Neither calculated nor measured, every value below is a machine-learned model's estimate of what the named method would find. Some random noise has been added.

The entry for Tl(0001) on C40-type TaSi2(10-11) with a sheet density of 6.8e14 silicon atoms per cm² between them (remark: this method has passed no lab check, and failed one on pairs that react) records the surrogate r2SCAN+rVV10 work of separation as 1.2 J/m².
Note that the surrogate HSE06 hybrid DFT binding energy of the complex (neutral pair from neutral constituents, > 0 is attractive) for an iron-on-gallium substitution adjacent to a carbon interstitial in CuAu-I ordered GaInAs2 (P-4m2, an ordered alloy) is 2.3 eV.
Turning to a single palladium interstitial located at the Si(111)/W5Si3 boundary (remark: an idealized interface), the surrogate r2SCAN meta-GGA interface segregation energy (lowest-energy interface site minus semiconductor bulk site) amounts to about -1.6 eV.
Our surrogate HSE06 hybrid DFT estimate of the pair binding energy (energy cost of separating the pair) for neutral defects for the Sc_{i}–Pt_{i} center in corundum (Al2O3) is 3.1 eV.
Method: surrogate HSE06 hybrid DFT; property: pairing energy for neutral pair from neutral constituents (positive = bound); structure: Ru_Si-V_Si in 3C-SiC (F-43m); value: about 1.29 eV.
The surrogate HSE06 hybrid DFT functional places the binding energy (positive if they attract) (between neutral defects) for a substitutional Cu atom next to a substitutional vanadium atom in diamond cubic Si at 1.89 eV.
The value we adopt for the surrogate r2SCAN meta-GGA interface segregation energy (referenced to the dopant inside the semiconductor, negative if the best interface site attracts it) of the nitrogen interstitial where Ni3Sb meets Si(111) (remark: an idealized interface) is -1.1 eV.
